ML estimates for real and hypothetical materials (not calculations)

Task: estimate the ML-HSE06 + SOC result for the junction between CdxMg1−xS (x = 0.4375) and Ge, pseudomorphic on ZnSe(001) (remark: this method failed a lab check).
Answer: electron barrier from Cd0.4375Mg0.5625S into Ge 0.03 eV

Q: What does ML-DFT-r2SCAN give for K2NaGaF6 (Fm-3m, No. 225)?
A: The hole eff. mass is 6.7 m₀.

Task: estimate the ML-DFT-r2SCAN result for a neutral N vacancy in SmYNiN2 (Pnma) (N-rich).
Answer: formation enthalpy 3.14 eV

Task: estimate the ML-DFT-r2SCAN result for HfTi2PtN (P4/mmm, No. 123).
Answer: predicted bandgap energy 0.00 eV

Task: estimate the ML-DFT-r2SCAN result for MnPdPtCu (F-43m, No. 216).
Answer: bulk modulus B 178 GPa

Q: What does ML-DFT-r2SCAN give for amorphous Se84Si13Sb3 (remark: a learned potential made the glass)?
A: The zero-frequency dielectric constant is 7.8.

Q: What does ML-DFT-HSE06 give for N on O's site in CaZrV2O8 (I-4m2) (remark: further charges may be stable)?
A: The (0/−1) level relative to the valence band maximum is 1.97 eV.

Task: estimate the ML-DFT-r2SCAN result for Sr3Li11MoHN8 (P-1, No. 2).
Answer: electronic dielectric permittivity εel (r2SCAN meta-GGA) 4.90

Q: What does ML-DFT-r2SCAN give for NbVCu2Ge4 (P4mm, No. 99)?
A: The unscreened plasma frequency is 1.64 eV.

Task: estimate the ML-DFT-r2SCAN result for amorphous Zn63Cr37 (remark: a learned potential made the glass).
Answer: dens. 6.94 g/cc

Q: What does ML-DFT-r2SCAN give for amorphous Al2O3-La2O3-SiO2 (molar ratio 44.1:36:19.8) (remark: a learned potential made the glass)?
A: The predicted energy gap including band tails is 4.22 eV.

Q: What does ML-r2SCAN+rVV10 with HSE06 band edges give for the cubic Ba2MgWO6(100)/tetragonal Pb2ZrTiO6(100) [perovskite (110)] heterojunction, coincidence cell 2?
A: The hole barrier from Ba2MgWO6 into Pb2ZrTiO6 is -1.10 eV.

Task: estimate the ML-DFT-r2SCAN result for the (10-10) surface of Li3ScI6 (P31m, No. 157).
Answer: IP 6.50 eV

Task: estimate the ML-r2SCAN with HSE06 band edges result for O vacancy in CaTa2O6 (C2/c) (remark: further charges may be stable).
Answer: (+1/0) level relative to the valence band maximum 4.07 eV

Q: What does ML-DFT-r2SCAN give for the (110) surface of Ti6Tc2RhO7 (P4/mmm)?
A: The γ_surf is 1.38 J m⁻².

Task: estimate the ML-DFT-r2SCAN result for Ga2TiTe2 (P2221, No. 17).
Answer: bulk modulus B 41.2 GPa